Estimates from a network trained on simulations for materials that may not exist (not calculations)

ML-r2SCAN run on Mo3Ag4Tl6C2S3O15 in Cm, (010) face, from the bulk band edges finished: ionisation energy = 5.38 eV